Predictions of a model fitted to DFT for real and hypothetical materials:

crystal, symmetry, case, method, remark, result
hexagonal ThNi₂ (10-11)/trigonal Pr₂O₂Se (0001) interface, -, -, ML-r2SCAN+rVV10 with HSE06 band edges, this method failed a lab check; 4f levels left out, electron barrier 0.75 eV
a-Ge₃₅As₁₂Te₅₃, -, -, ML-hybrid DFT (HSE06), a learned potential made the glass, estimated gap without tail states 1.26 eV
amorphous Hf70Zr18La12 oxide, -, -, ML-r2SCAN+rVV10, a learned potential made the glass, density 8.35 g/cm³
crystalline HfZrN₂–ZrO₂ interface, -, -, ML-DFT (r2SCAN), a learned potential made the glass, unrelaxed work of separation 2.41 J/m²
(100)-oriented tetragonal Re₂Al surface, "I4/mmm, no. 139", -, ML-DFT (PBEsol), -, surface energy 3.36 J/m2
largely disordered Tl3Ni on amorphous SiO2, -, -, ML-DFT (r2SCAN), a learned potential made the glass; this method failed a lab check, effective work function 3.69 eV
SrAc2LaAu4, R-3m, (10-11) surface, ML-DFT (r2SCAN), -, work function 2.79 eV
film of tetragonal Sn (110) on hexagonal BaAl₂O₄ (0001), -, -, ML-r2SCAN+rVV10, this method failed a lab check, work of separation 0.82 J/m²
"Si₀.₈₇₅Ge₀.₁₂₅–Ge heterointerface, strained to GaP (001)", -, -, ML-HSE06 with spin–orbit coupling, this method failed a lab check, electron barrier from the first layer into the second 0.34 eV
amorphous Y38Hf27Al19Si16 oxide, -, -, ML-r2SCAN with HSE06's shift, a learned potential made the glass; this method failed a lab check, estimated Tauc gap 5.82 eV
(10-17)-oriented rhombohedral TiC₆ surface, "R-3m, no. 166", -, ML-DFT (r2SCAN), -, surface energy 0.84 J/m2
(110)-oriented tetragonal HfPdAu surface, "P4/nmm, no. 129", -, ML-DFT (r2SCAN), -, surface energy 1.55 J/m2
rhombohedral Li₂Zn₃Ge₂Te₆, "R-3m, no. 166", -, ML-DFT (r2SCAN), -, electronic permittivity 12.2
Ti5Rh4Au, Pmmm, -, ML-DFT (r2SCAN), -, plasma frequency 4.14 eV
(100)-oriented tetragonal ordered Na₀.₅Cs₀.₅F₂ surface, "I4/mcm, no. 140", from the bulk band edges, ML-hybrid DFT (HSE06), -, ionization potential 9.27 eV
monolayer WSSe (Se side down) on Pd(111), -, -, ML-r2SCAN+rVV10 with HSE06 band edges, this method failed a lab check, electron barrier 1.27 eV
(001)-oriented orthorhombic CaTa₂N₄ surface, "Cmcm, no. 63", from the bulk band edges, ML-DFT (r2SCAN), -, ionization potential 4.89 eV
tetragonal elemental tin, "I4₁/amd, no. 141", isolated Sb impurity, ML-DFT (r2SCAN), -, heat of solution from its element 0.15 eV
tetragonal BaIn₃C₂N, "P4/mmm, no. 123", -, ML-DFT (r2SCAN), -, formation energy -0.08 eV/atom
(331)-oriented cubic barium nickel tungstate surface, "Fm-3m, no. 225", from the bulk band edges, ML-r2SCAN+U, -, ionization potential 5.81 eV
cubic molybdenum, "Pm-3n, no. 223", isolated Si impurity, ML-DFT (r2SCAN), -, heat of solution from its element -0.81 eV
triclinic ordered Hf₀.₅Zr₀.₅ZnAg₂Te₄, "P-1, no. 2", "Ag_Zn + Zn_Ag antisite pair, charge: 0", ML-DFT (r2SCAN), -, energy to exchange two nearby atoms 0.14 eV
glassy Zr₀.₇₅In₀.₂₅O₁.₆₁N₀.₁₈, -, -, ML-r2SCAN+rVV10, a learned potential made the glass, formation energy -3.07 eV/atom
"hexagonal Ru (10-10)/hexagonal MoS₂ (0001) interface, lattice match 2", -, -, ML-r2SCAN+rVV10 with HSE06 band edges, this method failed a lab check, electron barrier 0.65 eV
Mo (110)/ZrO₂ (110) (polar orthorhombic hafnia structure), -, -, ML-r2SCAN+rVV10 with HSE06 band edges, -, electron barrier 1.60 eV
amorphous Si65Ir17Ta18, -, -, ML-DFT (r2SCAN), a learned potential made the glass, formation energy -0.16 eV/atom
Cs4Ba3Bi(CS3)4SnF3, Pm, -, ML-rev-vdW-DF2, -, formation energy -1.29 eV/atom
BaCaSe2, R-3m, at 300 K, ML-r2SCAN+rVV10, -, isotopically pure lattice thermal conductivity 5.3 W/(m K)
diamond (001)/Zr₅Si₃ interface, -, -, ML-DFT (r2SCAN), -, interface energy 3.67 J/m²
Cu2ZnSnS4, I-4, V on Sn's site, ML-DD-RSH-CAM, further charges may be stable, transition level above valence band (0/-1) 0.47 eV
AgMgGaS3, Cc, -, ML-DFT (r2SCAN), -, bulk modulus 63 GPa
hexagonal MgZn₂Ir₂WN₆, "P6₃/mmc, no. 194", -, ML-G0W0 with spin-orbit coupling, -, estimated band gap 1.14 eV